Neural-network predictions for known or invented materials (not first-principles results).

[ML-r2SCAN with HSE06 band edges] TaIr/diamond(110) metal-semiconductor junction (remark: this method failed a lab check): electron barrier = 4.33 eV
[ML-r2SCAN with HSE06 band edges] NbO/β-Ga2O3(100) metal-semiconductor junction (remark: this method failed a lab check): electron barrier = 0.46 eV
[ML-r2SCAN with HSE06 band edges] AuGa/H-terminated diamond(111) metal-semiconductor junction (remark: this method failed a lab check): electron barrier = 4.80 eV
[ML-r2SCAN with HSE06 band edges] Nb3Sb on β-Ga2O3(100) (remark: this method failed a lab check): electron barrier = 0.42 eV
[ML-r2SCAN with HSE06 band edges] LaZn/InAlAs2(110) metal-semiconductor junction (remark: this method failed a lab check): electron barrier = 0.32 eV
[ML-r2SCAN with HSE06 band edges] TiC on CdTe(001) (remark: this method failed a lab check): electron barrier = 0.30 eV
[ML-r2SCAN with HSE06 band edges] ZrMo2 on 3C-SiC(001) (remark: this method failed a lab check): electron barrier = 0.42 eV
[ML-r2SCAN with HSE06 band edges] HfMo2 on SiGe(110) (remark: this method failed a lab check): electron barrier = 0.54 eV
[ML-r2SCAN with HSE06 band edges] HfRh3/AlN(000-1) metal-semiconductor junction (remark: this method failed a lab check): electron barrier = 2.54 eV
[ML-r2SCAN with HSE06 band edges] WNi4 on β-Ga2O3(-201) (remark: this method failed a lab check): electron barrier = 0.52 eV
[ML-r2SCAN with HSE06 band edges] ZrPt3 on F-terminated diamond(110) (remark: this method failed a lab check): electron barrier = 0.93 eV
[ML-r2SCAN with HSE06 band edges] RuSb on diamond(001) (remark: this method failed a lab check): electron barrier = 4.47 eV
[ML-r2SCAN with HSE06 band edges] HfZn2/O-terminated diamond(001) metal-semiconductor junction (remark: this method failed a lab check): electron barrier = 3.09 eV
[ML-r2SCAN with HSE06 band edges] Ta3Sb/Ga2AsP(001) metal-semiconductor junction (remark: this method failed a lab check): electron barrier = 1.06 eV
[ML-r2SCAN with HSE06 band edges] V3Ge/Si(001) metal-semiconductor junction (remark: this method failed a lab check): electron barrier = 0.45 eV
[ML-r2SCAN with HSE06 band edges] WC on BAs(110) (remark: this method failed a lab check): electron barrier = 1.32 eV
[ML-r2SCAN with HSE06 band edges] PdGe/α-Ga2O3(0001) metal-semiconductor junction (remark: this method failed a lab check): electron barrier = 1.47 eV
[ML-r2SCAN with HSE06 band edges] PtSn/c-BN(001) metal-semiconductor junction (remark: this method failed a lab check): electron barrier = 3.35 eV
[ML-r2SCAN with HSE06 band edges] PdCu3/GaN(0001) metal-semiconductor junction (remark: this method failed a lab check): electron barrier = 1.26 eV
[ML-r2SCAN with HSE06 band edges] Rh3Se8/InGaAs2(001) metal-semiconductor junction (remark: this method failed a lab check): electron barrier = -0.02 eV
[ML-r2SCAN with HSE06 band edges] Mg3La/AlGaSb2(001) metal-semiconductor junction (remark: this method failed a lab check): electron barrier = 0.18 eV
[ML-r2SCAN with HSE06 band edges] PtTe on F-terminated diamond(111) (remark: this method failed a lab check): electron barrier = 1.22 eV
[ML-r2SCAN with HSE06 band edges] VRh/GaN(000-1) metal-semiconductor junction (remark: this method failed a lab check): electron barrier = 0.63 eV
[ML-r2SCAN with HSE06 band edges] MgGa2/Si(001) metal-semiconductor junction (remark: this method failed a lab check): electron barrier = 0.39 eV
[ML-r2SCAN with HSE06 band edges] IrO2 on diamond(111) (remark: this method failed a lab check): electron barrier = 4.19 eV
[ML-r2SCAN with HSE06 band edges] PtSn2/AlGaAs2(110) metal-semiconductor junction (remark: this method failed a lab check): electron barrier = 1.03 eV
[ML-r2SCAN with HSE06 band edges] Nb3Sb on GaN(000-1) (remark: this method failed a lab check): electron barrier = 0.64 eV
[ML-r2SCAN with HSE06 band edges] Hf3Rh5/AlGaAs2(110) metal-semiconductor junction (remark: this method failed a lab check): electron barrier = 0.82 eV
[ML-r2SCAN with HSE06 band edges] Mo3S4/AlN(000-1) metal-semiconductor junction (remark: this method failed a lab check): electron barrier = 3.38 eV
[ML-r2SCAN with HSE06 band edges] HfZn2 on AlGaAs2(110) (remark: this method failed a lab check): electron barrier = 0.76 eV
[ML-r2SCAN with HSE06 band edges] Er5Si3/BAs(001) metal-semiconductor junction (remark: this method failed a lab check; 4f levels left out): electron barrier = 1.02 eV
[ML-r2SCAN with HSE06 band edges] TiRh3/β-Ga2O3(-201) metal-semiconductor junction (remark: this method failed a lab check): electron barrier = 0.09 eV